Properties predicted by machine learning

When R-3c TeO3(10-11) on Pn-3m SiC2N4(110) is calculated with ML-r2SCAN+rVV10 with HSE06 band edges, the ΔEv (film relative to the substrate) is -1.49 eV.
When orthorhombic zinc germanium nitride (010) grown on orthorhombic bismuth tantalate (010) is calculated with ML-r2SCAN+rVV10 with HSE06 band edges, the ΔEv (film relative to the substrate) is 1.36 eV.